{"compound": "rhombohedral NaLaAl4Fe4O14", "space_group": "R32", "method": "ML-HSE06", "estimated band gap [eV]": 3.65}
{"compound": "ReNb on top of SiO2", "method": "ML-r²SCAN", "remark": "a learned potential made the glass; this method failed a lab check", "effective work function [eV]": 3.91}
{"compound": "hexagonal Na3La9O3(BO3)8", "space_group": "P-62m", "system": "(10-10) face", "method": "ML-r²SCAN", "ionization potential [eV]": 5.11}
{"compound": "tetragonal Hf-Au-In compound Hf3Au4In", "space_group": "P4/mmm", "method": "ML-r²SCAN", "plasma frequency [eV]": 4.63}